Surrogate-model predictions

We ran ML-r2SCAN+rVV10 on the YbIn (111)/HoTl (110) interface and found that its work of separation is 1.88 J m⁻². When the Ba3SiO5 (110)/trigonal GeO2 (10-10) interface is calculated with ML-r2SCAN+rVV10, the work of separation is 3.32 J m⁻². We ran ML-r2SCAN+rVV10 on the NiSb (0001)/ThCu2P2 (0001) interface (remark: this method failed a lab check: work of separation) and found that its work of separation is 2.85 J m⁻². We ran ML-r2SCAN+rVV10 on Pnma PtGe(001) on P4/nmm CaHBr(001) (remark: this method failed a lab check: work of separation) and found that its work of separation is 0.23 J m⁻². We ran ML-r2SCAN+rVV10 on Fm-3m PbSe(100) on P4/mmm K2PdCl4(001) and found that its work of separation is 0.21 J m⁻². We ran ML-r2SCAN+rVV10 on the Li (110)/Bi2O2Se (103) interface (remark: this method failed a lab check: work of separation) and found that its work of separation is 1.71 J m⁻². We ran ML-r2SCAN+rVV10 on the MnAs (10-10)/HfGe2 (001) interface and found that its work of separation is 1.48 J m⁻². We ran ML-r2SCAN+rVV10 on the BaSnO3 (100)/SrHfO3 (010) interface and found that its work of separation is 3.12 J m⁻². When R3c BiFeO3(11-20) on F-43m LuNiSb(110) is calculated with ML-r2SCAN+rVV10, the work of separation is 2.31 J m⁻². We ran ML-r2SCAN+rVV10 on the Ni (111)/BaAg5 (0001) interface and found that its work of separation is 2.53 J m⁻². When the ScPt (110)/KTbS2 (10-14) interface is calculated with ML-r2SCAN+rVV10 (remark: this method failed a lab check: work of separation), the work of separation is 1.17 J m⁻². We ran ML-r2SCAN+rVV10 on a CoAl (110) coating on ZnF2 (110) (rutile structure) (remark: this method failed a lab check: a work of adhesion's change between two substrates) and found that its work of separation is 0.73 J m⁻². We ran ML-r2SCAN+rVV10 on P213 PdGa(111) on P63/mmc ScAl3C3(0001) (remark: this method failed a lab check: work of separation) and found that its work of separation is 3.08 J m⁻². When the Ag (111)/Ni2Si (001) interface is calculated with ML-r2SCAN+rVV10, the work of separation is 2.44 J m⁻². When the Y2BiO2 (001)/tetragonal MoO2 (100) interface is calculated with ML-r2SCAN+rVV10, the work of separation is 2.8 J m⁻². When the Nb3Pt (110)/cubic C (111) interface is calculated with ML-r2SCAN+rVV10 (remark: this method failed a lab check: work of separation), the work of separation is 6.03 J m⁻². We ran ML-r2SCAN+rVV10 on the Nd2S3 (101)/RbNdSe2 (10-11) interface and found that its work of separation is 0.68 J m⁻². We ran ML-r2SCAN+rVV10 on the Bi2Ru2O7 (111)/PbS (111) interface (remark: this method failed a lab check: work of separation) and found that its work of separation is 0.57 J m⁻². When the V2B3 (010)/Ni3P (110) interface is calculated with ML-r2SCAN+rVV10, the work of separation is 4.97 J m⁻². We ran ML-r2SCAN+rVV10 on P6/mmm TaB2(10-12) on Fm-3m Rh(110) and found that its work of separation is 5.01 J m⁻². We ran ML-r2SCAN+rVV10 on the PtAl (110)/Mo5Si3 (110) interface and found that its work of separation is 4.03 J m⁻². We ran ML-r2SCAN+rVV10 on the Ti3Al (10-10)/SrZnO2 (001) interface (remark: this method failed a lab check: work of separation) and found that its work of separation is 3.4 J m⁻². We ran ML-r2SCAN+rVV10 on the AlF3 (01-12)/Sr2Si (100) interface and found that its work of separation is 0.67 J m⁻². We ran ML-r2SCAN+rVV10 on the AuZn (100)/LiO (10-10) interface (remark: this method failed a lab check: work of separation) and found that its work of separation is 3.03 J m⁻².